Values estimated by a neural network for possibly hypothetical materials (not calculations).

Cu2HgSiTe3Se (space group Cm) was studied in ML-hybrid DFT (HSE06), where its estimated energy band gap equals 0.77 eV.